Rough figures, taken from calculations and perturbed at random

At the approximate r2SCAN meta-GGA level, Mo interstitial migration in titania (P4₂/mnm, No. 136) (rutile, q=+6) (remark: r2SCAN's barrier changed by +0.97 eV from the smaller supercell to the larger, so it may not be converged in the cell's size) shows a migration barrier (along [1 -1 0]) of 0.97 eV. At the approximate r2SCAN meta-GGA level, F migration by the vacancy mechanism in Al2O3 (R-3c) (corundum, on O's site, paired with a vacancy of O, charge +1) (remark: At the highest saddle the closed shell isn't the lowest electronic state) shows a migration barrier (in all three dimensions) of 4.53 eV.